Task: estimate the ML-r2SCAN meta-GGA result for cubic Cu$_{4}$Ni$_{3}$Te$_{3}$PdSe in P2$_{1}$3.
Answer: Debye temperature 235 K

Task: estimate the ML-r2SCAN meta-GGA result for orthorhombic Ca$_{2}$PN$_{3}$ in Cmce.
Answer: Debye temperature 688 K

Task: estimate the ML-r2SCAN meta-GGA result for monoclinic Sr$_{6}$Zn$_{2}$Co$_{3}$Si$_{3}$ in C2/m.
Answer: Debye temperature 249 K

Q: What does ML-r²SCAN+U give for GaSbW2O8 in P2/c?
A: The Debye temperature is 416 K.